Cd2ZnSe3 (No. 44)
functional: ML-r2SCAN+rVV10 and r2SCAN
electron Fröhlich parameter α_e: 0.371